Estimates, from a fitted model

Table. ML-estimated average volume per atom [Å^3].
V3AlRbHO10 13.8
Y10Nd8S27 23
AlEuK2Si4O12 14.7
Tm4SbPS9 22
InSr2NaB4Se10 24
C3H3O2NSe2 13.0
La2Nb0.02Bi0.98O2 23
ErKH8C4O4 10.2